Values estimated by a neural network for real and hypothetical materials (not first-principles results).

When a Ni substitutional on Se in Mg2Zn3SeS4 [I-4m2, #119] is calculated with ML-r2SCAN with HSE06 band edges (remark: further charges may be stable), the transition level above valence band (+1/0) is 1.2 eV.
When CeCoIn5 [P4/mmm, #123] is calculated with ML-r2SCAN meta-GGA, the phonon-limited resistivity at 300 K is 19 μΩ cm.
When a (11-20)-oriented surface of Ga2SnGe2 [P63cm, #185] is calculated with ML-r2SCAN meta-GGA, the work function is 4.5 eV.
When CaMg19Ga6Ag5 [Cmmm, #65] is calculated with ML-r2SCAN+rVV10, the shear modulus is 29 GPa.